Estimates, from a fitted model

Columns: ML-estimated band-gap energy [electron-volts]; ML-estimated atomic volume [Å³]; ML-estimated melting point [K]
Cd$_{0.95}$Be$_{0.05}$SnSb$_2$ 0.13 33 703
Cu$_{1.85}$Zn$_{0.66}$Cd$_{0.44}$Sn$_{0.25}$Zr$_{0.75}$S$_{4.1}$ 1.64 20 1302
KZn4Ga5S12 3.20 22 1324
K$_3$MoS$_4$I 2.44 31 942
BiCsTe$_2$ 0.54 40 1031
Hg$_{0.92}$Pb$_{0.08}$O 2.22 16.4 875
Ti0.9C0.1O2 3.27 11.3 1723
Li$_6$La$_{0.01}$Y$_{0.99}$B$_3$O$_9$ 6.61 9.9 1384